Task: estimate the ML-r²SCAN result for V3Bi on top of a-HfSiO4 (remark: a learned potential made the glass).
Answer: work of separation W_sep without relaxation 0.33 J m-2

Task: estimate the ML-r²SCAN result for Nb3In on top of a-ZrO2, with 4.5 O/nm² at the interface (remark: a learned potential made the glass).
Answer: work of separation W_sep without relaxation 2.90 J m-2

Task: estimate the ML-r²SCAN result for Cr3Mn on top of a-ZrO2 (remark: a learned potential made the glass).
Answer: work of separation W_sep without relaxation 3.24 J m-2

Q: What does ML-r²SCAN give for crystalline Mo3Pd on amorphous Al2O3 (remark: a learned potential made the glass)?
A: The work of separation W_sep without relaxation is 2.12 J m-2.

Task: estimate the ML-r²SCAN result for Zn3Co on top of a-Al2O3 (remark: a learned potential made the glass).
Answer: work of separation W_sep without relaxation 0.77 J m-2

Task: estimate the ML-r²SCAN result for Cu3Ti on top of a-HfO2 (remark: a learned potential made the glass).
Answer: work of separation W_sep without relaxation 2.47 J m-2

Task: estimate the ML-r²SCAN result for crystalline Ag3ScN4 on amorphous Al2O3 with 4.5 O/nm² between them (remark: a learned potential made the glass).
Answer: work of separation W_sep without relaxation 2.66 J m-2

Task: estimate the ML-r²SCAN result for Bi3Sb on top of a-ZrO2 (remark: a learned potential made the glass).
Answer: work of separation W_sep without relaxation 0.24 J m-2

Task: estimate the ML-r²SCAN result for W3Ir on amorphous HfO2 with 4.5 O/nm² between them (remark: a learned potential made the glass).
Answer: work of separation W_sep without relaxation 3.18 J m-2

Q: What does ML-r²SCAN give for crystalline Ru3Ti on top of a-HfSiO4, with 7 O/nm² at the interface (remark: a learned potential made the glass)?
A: The work of separation W_sep without relaxation is 1.83 J m-2.

Q: What does ML-r²SCAN give for NiW on amorphous ZrO2 (remark: a learned potential made the glass)?
A: The work of separation W_sep without relaxation is 2.56 J m-2.

Q: What does ML-r²SCAN give for crystalline Bi3Ti on top of a-Al2O3 (remark: a learned potential made the glass)?
A: The work of separation W_sep without relaxation is 0.54 J m-2.

Q: What does ML-r²SCAN give for MoSr on top of a-SiO2 (remark: a learned potential made the glass)?
A: The work of separation W_sep without relaxation is 2.55 J m-2.

Task: estimate the ML-r²SCAN result for Rh3Re on top of a-HfSiO4 (remark: a learned potential made the glass).
Answer: work of separation W_sep without relaxation 0.92 J m-2

Task: estimate the ML-r²SCAN result for AuCa on top of a-SiO2 (remark: a learned potential made the glass).
Answer: work of separation W_sep without relaxation 1.88 J m-2

Task: estimate the ML-r²SCAN result for Mg3W on amorphous HfO2 (remark: a learned potential made the glass).
Answer: work of separation W_sep without relaxation 1.98 J m-2

Q: What does ML-r²SCAN give for largely disordered MoBa on top of a-HfO2 (remark: a learned potential made the glass)?
A: The work of separation W_sep without relaxation is 2.71 J m-2.

Task: estimate the ML-r²SCAN result for largely disordered AlBa on top of a-SiO2 (remark: a learned potential made the glass).
Answer: work of separation W_sep without relaxation 2.42 J m-2

Q: What does ML-r²SCAN give for Ti3Ru on amorphous SiO2 (remark: a learned potential made the glass)?
A: The work of separation W_sep without relaxation is 3.02 J m-2.

Q: What does ML-r²SCAN give for crystalline Ti3Al on amorphous HfSiO4 with 4.5 O/nm² between them (remark: a learned potential made the glass)?
A: The work of separation W_sep without relaxation is 2.32 J m-2.

Task: estimate the ML-r²SCAN result for Mn3Ag on top of a-Al2O3 (remark: a learned potential made the glass).
Answer: work of separation W_sep without relaxation 0.76 J m-2

Q: What does ML-r²SCAN give for IrTi on top of a-HfSiO4 (remark: a learned potential made the glass)?
A: The work of separation W_sep without relaxation is 2.24 J m-2.

Q: What does ML-r²SCAN give for Lu3Tc on top of a-HfO2, with 2 O/nm² at the interface (remark: a learned potential made the glass)?
A: The work of separation W_sep without relaxation is 3.95 J m-2.

Q: What does ML-r²SCAN give for Nb3Os on top of a-ZrO2 (remark: a learned potential made the glass)?
A: The work of separation W_sep without relaxation is 3.40 J m-2.

Task: estimate the ML-r²SCAN result for IrLu on top of a-ZrO2 (remark: a learned potential made the glass).
Answer: work of separation W_sep without relaxation 3.77 J m-2

Task: estimate the ML-r²SCAN result for BaTa on top of a-Al2O3 (remark: a learned potential made the glass).
Answer: work of separation W_sep without relaxation 2.16 J m-2

Q: What does ML-r²SCAN give for crystalline IrYN2 on top of a-Al2O3 (remark: a learned potential made the glass)?
A: The work of separation W_sep without relaxation is 1.98 J m-2.

Q: What does ML-r²SCAN give for largely disordered VZr on amorphous HfO2 with 2 O/nm² between them (remark: a learned potential made the glass)?
A: The work of separation W_sep without relaxation is 3.90 J m-2.

Q: What does ML-r²SCAN give for IrCu on top of a-HfO2 (remark: a learned potential made the glass)?
A: The work of separation W_sep without relaxation is 1.73 J m-2.

Task: estimate the ML-r²SCAN result for W3Rh on top of a-Al2O3 (remark: a learned potential made the glass).
Answer: work of separation W_sep without relaxation 2.24 J m-2

Q: What does ML-r²SCAN give for largely disordered Mo3Ba on top of a-HfO2 (remark: a learned potential made the glass)?
A: The work of separation W_sep without relaxation is 2.85 J m-2.

Q: What does ML-r²SCAN give for largely disordered Ti3Tl on top of a-Al2O3, with 4.5 O/nm² at the interface (remark: a learned potential made the glass)?
A: The work of separation W_sep without relaxation is 2.59 J m-2.